Machine-learning estimates for known or invented materials:

K₂Y₄Sn₂S₁₁ (P4/ncc), (1 1 1) slab by ML-r²SCAN+rVV10 => surface energy 0.60 J m-2
NdCoGe2 (Cmcm), (010) surface by ML-r²SCAN => surface energy 1.34 J m-2
Hf₁₈As₅C₁₀Cl₃ (I4mm), (1 0 3) slab by ML-r²SCAN+rVV10 => surface energy 1.68 J m-2
KZr₂O₂N (P3̄m1), (0001) slab by ML-PBEsol => surface energy 0.46 J m-2
GaAg₅GeSb₂Au₅ (I4/mmm), (3 0 1) slab by ML-r²SCAN => surface energy 0.64 J m-2
Li₇Ga₁₄SnAu (C2/m), (0 0 1) slab by ML-r²SCAN => surface energy 0.64 J m-2
AgRhHfO4 (Imma), (001) surface by ML-r²SCAN => surface energy 1.30 J m-2
Hf₅VFe₄ (P4/mmm), (1 1 1) slab by ML-r²SCAN => surface energy 2.35 J m-2